compound & symmetry & functional & effective mass of electrons [m0] \\
\hline
Ag2ZnRuO4 & P-1 & ML-r2SCAN+rVV10 & 2.58 \\